The following values are all machine-learning estimates of the named functional's results, rather than calculations or measurements. Some random noise has been added.

The ML-estimated r2SCAN data give the relaxed adhesion energy (work per area to split the interface, minimized over which surface keeps the impurity) for TiAl(101) deposited over 5.7 atoms/nm² of chlorine on Ti-terminated Ti5Si3(10-11) (remark: not checked against measurements) as about 0.5 J m-2.
Applied to Ir(001) deposited over 6.2e14 atoms/cm² of boron on rutile-structured TiO2(100) (remark: not checked against measurements), ML-estimated r2SCAN gives the relaxed adhesion energy (work per area to split the interface, minimized over which surface keeps the impurity) as about 0.7 J m-2.
Within the ML-estimated r²SCAN+rVV10 approximation, the relaxed separation energy per unit area for NiAl(110) bonded to Li2O(110) with 7.9 atoms/nm² of boron in between (remark: this method failed a lab check: a work of adhesion's change between two substrates) takes the value 2.57 J m-2.
Based on ML-estimated r2SCAN, the relaxed separation work (lower of the values for leaving the impurity on the film or on the substrate) for an overlayer of Os(0001) on C54-structured TiSi2(010) with a sheet density of 1.1e15 nitrogen atoms per cm² at the buried interface (remark: not checked against measurements) is estimated at 1.65 J m-2.
The ML-estimated r²SCAN+rVV10 number for the work of separation (relaxed, with the impurity staying on whichever surface gives the lower energy) of a layer of Sb(0001) on a substrate of rutile-structured TiO2(110) with a sheet density of 1.3e15 sulfur atoms per cm² sandwiched between them (remark: this method failed a lab check: a work of adhesion's change between two substrates) is about 0.4 J m-2.
Within ML-estimated r2SCAN, the film-substrate work of separation (including relaxation, with the impurity remaining on the surface where it is more stable) for the Pd(001)/MoC(10-10) interface with silicon at 1/3 monolayer coverage (remark: not checked against measurements) comes to about 2.0 J m-2.
Property: relaxed work of separation (impurity left on the energetically preferred surface); system: the Pt(111)/MgO(110) junction incorporating 0.85 ML of boron (remark: not checked against measurements); ML-estimated r2SCAN value: 2.9 J m-2.
The predicted relaxed separation work (lower of the values for leaving the impurity on the film or on the substrate) for Ir(111)/VN(001) with 3.3e14 atoms/cm² of sulfur between film and substrate (remark: this method has passed no lab check, and failed one on pairs that react), using ML-estimated r²SCAN+rVV10, is 0.88 J m-2.
Q: What is the ML-estimated r2SCAN relaxed work of separation for RuAl(110) in contact with VC(001) across an interface containing 0.83 ML of magnesium (remark: not checked against measurements)? A: 2.3 J m-2.
Evaluating the impurity-modified work of separation for the Ni(111)/β-gallia-structured Al2O3(100) interface with 1.2e15 atoms/cm² of carbon (remark: not checked against measurements) with ML-estimated r2SCAN gives 0.0 J m-2.
For the Au(111)/Re-terminated ReB2(0001) stack with fluorine at 3/4 monolayer coverage between the layers (remark: this method has passed no lab check, and failed one on pairs that react), we find the ML-estimated r²SCAN+rVV10 relaxed work of separation (cost per unit area of detaching the film, with the impurity on the more favourable face) to be 0.4 J m-2.
Q: What is the ML-estimated r2SCAN film-substrate work of separation (including relaxation, with the impurity remaining on the surface where it is more stable) for Pd(001) in contact with baddeleyite-structured HfO2(-111) across an interface containing magnesium impurities at 8.4e14 cm⁻² (remark: not checked against measurements)? A: 1.1 J m-2.
Checked the ML-estimated r2SCAN interfacial work of separation for the Ca(111)/TiSi(210) interface after the addition of chlorine impurities at 5.5e14 cm⁻² (remark: not checked against measurements) and got 1.4 J m-2.
As for Ni(111)/rock salt-structured TaN(001) with 6.2 boron atoms per square nanometre between film and substrate (remark: not checked against measurements), the relaxed separation energy per unit area with ML-estimated r2SCAN comes out at 3.64 J m-2.
When the Pt(001)/LiNbO3(11-20) interface after the addition of 7.3e14 atoms/cm² of zirconium (remark: this method failed a lab check: a work of adhesion's change between two substrates) is treated with ML-estimated r²SCAN+rVV10, the interfacial work of separation (both surfaces relaxed, impurity retained by the one that binds it more strongly) is 2.5 J m-2.
Evaluating the impurity-modified work of separation for Ir(001) deposited over 1.1e15 atoms/cm² of sulfur on β-gallia-structured Al2O3(100) (remark: not checked against measurements) with ML-estimated r2SCAN gives 0.1 J m-2.
The entry for TiN(001) on corundum-structured Al2O3(0001) with 5.1e14 hydrogen atoms per square centimetre trapped beneath the film (remark: this method failed a lab check: a work of adhesion's change between two substrates) records the ML-estimated r²SCAN+rVV10 relaxed separation work (lower of the values for leaving the impurity on the film or on the substrate) as about 0.4 J m-2.
[ML-estimated r²SCAN+rVV10] The work of separation after relaxation for Pb(111)/B-terminated ZrB2(0001) with 2.6 atoms/nm² of sulfur between film and substrate (remark: this method has passed no lab check, and failed one on pairs that react) is about 1.9 J m-2.
